Estimates for ideal, clean interfaces

| Formula | Functional | Remark | Work of separation [J m-2] |
|---|---|---|---|
| Fm-3m Ag (110) grown on I4/mmm ZrH2 (101) | ML-estimated r2SCAN+rVV10 | - | 1.87 |
| Pm-3m TbHg (110) grown on Pnma GeSe (001) | ML-estimated r2SCAN+rVV10 | this method failed a lab check: work of separation | 1.76 |
| Fm-3m TbTe (100) grown on Fd-3m LuIr2 (111) | ML-estimated r2SCAN+rVV10 | - | 2.33 |
| Pm-3m ZrIr3 (111) grown on Fm-3m Yb (111) | ML-estimated r2SCAN+rVV10 | - | 3.2 |
| Pm-3n V3Si(110) on I4/mcm Mo5Si3(100) | ML-estimated r2SCAN+rVV10 | - | 5.46 |
| F-43m NiMnSb (111) grown on P-3m1 Zr5Te6 (11-20) | ML-estimated r2SCAN+rVV10 | - | 1.93 |
| R-3m Ge4As2Te7(0001) on C2/m Ca3V2O8(100) | ML-estimated r2SCAN+rVV10 | - | 0.37 |
| La (111)–Mo-terminated Mo3Si (001) interface | ML-estimated r2SCAN+rVV10 | this method has passed no lab check, and failed one on pairs that react | 2.96 |
| C2/m As2Te3 (001) grown on F-43m GaP (100) | ML-estimated r2SCAN+rVV10 | - | 0.63 |
| Cmcm ScGe2 (010) grown on I4/mmm Gd2BiO2 (103) | ML-estimated r2SCAN+rVV10 | - | 1.65 |
| Fm-3m CaF2 (111) grown on Fm-3m K2S (111) | ML-estimated r2SCAN+rVV10 | - | 0.22 |
| P6322 Ni3N(10-11) on Fm-3m Rh(111) | ML-estimated r2SCAN+rVV10 | - | 4.21 |
| I4/mcm Ta2Si(112) on Imm2 Cu2SnTe3(121) | ML-estimated r2SCAN+rVV10 | - | 2.62 |
| C2/m MnPS3 (001) grown on I-42m Cu2CdSiTe4 (103) | ML-estimated r2SCAN+rVV10 | - | 0.2 |
| Bi(0001) on CoSi(110) (FeSi structure) | ML-estimated r2SCAN+rVV10 | this method has passed no lab check, and failed one on pairs that react | 0.81 |
| P4/mbm V3B2(100) on Pm-3m TbMg(110) | ML-estimated r2SCAN+rVV10 | - | 2.99 |
| P6_3/mmc ScTe (10-10) grown on I4_1/amd Sn (110) | ML-estimated r2SCAN+rVV10 | - | 0.66 |
| Ni (111)–α-cristobalite-structured SiO2 (111) interface | ML-estimated r2SCAN+rVV10 | this method failed a lab check: a work of adhesion's change between two substrates | 0.97 |
| Fd-3m MgCu2(110) on I-43d Cu15Si4(110) | ML-estimated r2SCAN+rVV10 | - | 3.28 |
| I4_1/a BaWO4 (001) grown on Fm-3m KH (100) | ML-estimated r2SCAN+rVV10 | - | 0.44 |
| Cu (001)–corundum-structured In2O3 (0001) interface | ML-estimated r2SCAN+rVV10 | this method failed a lab check: a work of adhesion's change between two substrates | 1.42 |
| P-4m2 AlInAs2 (112) [zincblende (110)] grown on Cmc2_1 Sr2Nb2O7 (010) | ML-estimated r2SCAN+rVV10 | - | 0.94 |
| R-3m Ti8C5 (01-12) grown on Imm2 Cu2SnTe3 (010) | ML-estimated r2SCAN+rVV10 | - | 1.7 |
| Pnma PtGe (001) grown on Pnma Cr3C2 (100) | ML-estimated r2SCAN+rVV10 | - | 3.09 |